Surrogate-model predictions

At the ML-r2SCAN+rVV10 level, Im-3m Mo(110) on P63/mcm Ti5Si3(0001) shows a work of separation of 4.32 J/m². According to ML-r2SCAN+rVV10, the SrTl(111) (Pm3̄m)/AuSn₄(001) (Ccce) interface has a work of separation of 1.45 J/m². At the ML-r2SCAN+rVV10 level, the Ag₂O₃(010) (Fdd2)/Ca₂ZnN₂(001) (I4/mmm) interface shows a work of separation of 4.15 J/m². At the ML-r2SCAN+rVV10 level, the La₂O₂Se(0001) (P3̄m1)/MnS(100) (Fm3̄m) interface shows a work of separation of 1.08 J/m². At the ML-r2SCAN+rVV10 level, I-42m Cu2CdSnS4(001) on Pnma BaI2(100) shows a work of separation of 0.29 J/m². According to ML-r2SCAN+rVV10, TaC(001) with a Ce(001) overlayer (remark: this method has passed no lab check, and failed one on pairs that react) has a work of separation of 2.43 J/m². At the ML-r2SCAN+rVV10 level, the Mo₃Te₄(101̄1) (R3̄)/BaPd(010) (Cmcm) interface shows a work of separation of 1.19 J/m². According to ML-r2SCAN+rVV10, the Ag(110) (Fm3̄m)/Bi₂O₂Se(103) (I4/mmm) interface (remark: this method failed a lab check: work of separation) has a work of separation of 0.99 J/m².